ML-DFT-r2SCAN predicts that the crystalline MoAlC₂–ZrO₂ interface (remark: a learned potential made the glass; this method failed a lab check) has an effective work function (EWF) of 3.83 eV.

ML-HSE06+SOC predicts that the interface of GaAs with In₀.₁₈₇₅Al₀.₇₅Ga₀.₀₆₂₅As, coherently strained to (001)-oriented In₀.₁₈₇₅Al₀.₈₁₂₅As (remark: this method failed a lab check) has a valence band lineup (GaAs measured from In₀.₁₈₇₅Al₀.₇₅Ga₀.₀₆₂₅As) of 0.48 eV.